Rough figures, taken from calculations and perturbed at random.

For a complex of a missing O atom and H at an interstitial site (v_O–H_i) in argutite (GeO2) (remark: the atom fills the vacancy), approximate hybrid DFT (HSE06) gives the metastable (+2/+1) thermodynamic transition level below the conduction band edge as 3.2 eV.
The predicted highest transition state energy for dopant hopping for v_N-mediated S_N diffusion in orthorhombic Si2N2O (charge state +2) (remark: At the highest saddle the closed shell isn't the lowest electronic state), using approximate DFT (r2SCAN), is about 4.2 eV.
Note on a Ta(110) contact on PdSe2(001) (remark: this method failed a lab check: a barrier's change between two metals on one substrate): n-SBH with approximate r2SCAN+rVV10 with HSE06 band edges is 0.44 eV.
The table lists the approximate r2SCAN with hybrid band edges conduction band step from MoS2 to La0.7Nb0.3O1.8 for a-La0.7Nb0.3O1.8 on ML MoS2 (remark: a learned potential made the glass; this method failed its lab check) as about 2.7 eV.
We consider interstitial Cl diffusion in zircon-type ZrSiO4 (charge state +1), for which the approximate DFT (r2SCAN) activation barrier for 3D migration (upper bound) is about 0.37 eV.
Approximate hybrid DFT (HSE06) predicts the segregation energy relative to bulk germanium for boron occupying Ge or Si lattice sites at the interface of germanium on (110)-oriented silicon (1.59×10¹⁴ cm⁻²) to be about 0.1 eV.
If approximate r2SCAN (VASP, on a learned potential's structure, cutoff ev: 450, mesh ang: 32) is used for a Σ5 twist (100) grain boundary in Cu with S in hole 3 and C for its roomy atom and its tight atom taken out, the resulting GB segregation energy E_seg per defect is about -0.21 eV.
We report the approximate DFT (r2SCAN) activation barrier for 3D migration (upper bound) for interstitial Ge diffusion in rhombohedral LaAlO3 (charge state +4) as about 1.2 eV.
